Ga8Zn3Gd3 (Immm) / ML-r²SCAN / universal anisotropy index 0.34
NbMnS4 (Pmn2_1) / ML-r2SCAN+rVV10 / universal anisotropy index 6.0
W4Re2Co5MnMg2 (Cm) / ML-r²SCAN / universal anisotropy index 0.276
In3MgSb3Te (R3m) / ML-r2SCAN+rVV10 / universal anisotropy index 0.61
Hf2Sc8N3 (C2/m) / ML-r²SCAN / universal anisotropy index 0.91
Pt2Ni2Ti2ZrAs4 (Pm) / ML-r²SCAN / universal anisotropy index 0.183
CrCuLa2O6 (P-1) / ML-r2SCAN+U / universal anisotropy index 1.16
AgBiSeS (P63mc) / ML-r2SCAN+rVV10 / universal anisotropy index 0.61
GaAlCl2O2 (Pna2_1) / ML-r2SCAN+U+rVV10 / universal anisotropy index 3.3
CaSr2Pb8 (C2/m) / ML-r²SCAN / universal anisotropy index 1.92
AgCu4La2Si3 (P-4m2) / ML-r²SCAN / universal anisotropy index 0.41
Ba2Rh4PdSn3 (P-4m2) / ML-r²SCAN / universal anisotropy index 0.31